Compound, Space group, Case, Functional, Ionization potential (IP) [eV]
MgGa2SiN4, #121, (102) surface, ML-DFT (PBEsol), 5.19
Cu2ZnIn2S5, C2221, (101) surface, ML-r2SCAN meta-GGA, 5.28
Sc2S3 (scandium(III) sulfide), #70, (115) surface, ML-r2SCAN meta-GGA, 5.90
C14H9BrN4O, #12, (40-1) surface, ML-r2SCAN+rVV10, 5.59
KCuF6, #12, (001) surface, ML-r2SCAN+rVV10, 9.19
LaYSnPbO7, #2, (010) surface, ML-r2SCAN meta-GGA, 6.25
CaGaF5, #19, (310) surface, ML-r2SCAN meta-GGA, 8.98
NaYI4, #10, (001) surface, ML-r2SCAN+D4, 6.69
Si2C3H6, #167, (10-14) surface, ML-r2SCAN meta-GGA, 5.11
Mg4SbCl5, #12, (100) surface, ML-r2SCAN meta-GGA, 4.74
Ba5Re3O15I, P63cm, (21-30) surface, ML-r2SCAN meta-GGA, 5.05
Cu3AgP8, #14, (001) surface, ML-r2SCAN+rVV10, 4.74
Li2LaYTe4, #10, (31-1) surface, ML-r2SCAN+rVV10, 5.05
RbLiReCl6, #163, (10-10) surface, ML-r2SCAN+rVV10, 6.04
Ca2NiP2O8, P-1, (100) surface, ML-r2SCAN+U, 6.73
SiTe2 (silicon ditelluride), #72, (110) surface, ML-r2SCAN+rVV10, 5.23